These calculated values have been blurred a little, so none is exact.

With approximate r²SCAN, the migration barrier for 3D percolation for S diffusing interstitially in α-quartz GeO<sub>2</sub> (q=+2) is about 1.08 eV.
For the upper bound on the 3D migration barrier for Fe diffusing interstitially in α-quartz GeO<sub>2</sub> (q=+3, unpaired electrons: 5), the approximate r²SCAN value is about 1.3 eV.
For Ia-3 Sc2O3(100) on Fm-3m GeTe(100), approximate r2SCAN+rVV10 with HSE06 band edges gives the conduction band step from GeTe to Sc<sub>2</sub>O<sub>3</sub> as about 1.5 eV.
In this work, the p-type Schottky barrier height for the orthorhombic Nb<sub>5</sub>B<sub>6</sub>(010)/trigonal Li<sub>2</sub>ZrF<sub>6</sub>(10-11) contact (remark: this method failed a lab check: a barrier's change between two metals on one substrate) at the approximate r2SCAN+rVV10 with HSE06 band edges level is about 7.60 eV.
Based on approximate r²SCAN, the migration barrier for 3D percolation for C diffusing interstitially in zinc-blende BN (q=+2) is estimated at about 2.26 eV.
Note that the approximate HSE06 segregation energy from bulk In<sub>0.5</sub>Ga<sub>0.5</sub>As for substitutional Mg on the Al, Ga or In site at the In<sub>0.5</sub>Al<sub>0.5</sub>As/In<sub>0.5</sub>Ga<sub>0.5</sub>As(001) heterointerface (incorporated dose: 1.44x10^14 at/cm2) is 0.05 eV.
Within approximate HSE06, the pairing energy (Fermi energy at the conduction band edge, positive = bound) for interstitial H next to interstitial H in wurtzite AlN (P63mc) comes to about -0.3 eV.
The table lists the approximate HSE06 pairing energy (neutral defects, positive = bound) for a defect pair of a substitutional C dopant and a substitutional S dopant in diamond cubic Si as about 1.13 eV.
For N substituting for As or P at the In<sub>0.5</sub>Al<sub>0.5</sub>As/InP(001) interface (incorporated dose: 1.43x10^14 at/cm2), the shift of the VBO and CBO (In<sub>0.5</sub>Al<sub>0.5</sub>As − InP) at the approximate HSE06 level of theory is about 0.00 eV.
In the approximate HSE06 (VASP, unrelaxed) description of Sb for Si in plane 4 (site 3, with 4 Si as neighbours) at a contact of amorphous Ni0.50Si0.50 on Si, sample 4, the ΔSBH for electrons is -1.10 eV.
